Estimates, from a fitted model

Columns: ML-estimated refractive index; ML-estimated thermal conductivity [W/m·K]
Zn0.986Te0.755Sb0.2331As0.0259 = 3.0 4.2
RbNiI₃ = 2.1 0.67
SiBi3NO5 = 2.4 1.5
MgH₈N₂F₄ = 1.4 2.8
MoSe2Cl2 = 2.6 1.7
F2 = 1.4 2.3
ZnH₄O₂F₂ = 1.5 2.0
Na₃PdIn₂Ru₂O₁₂ = 2.6 3.0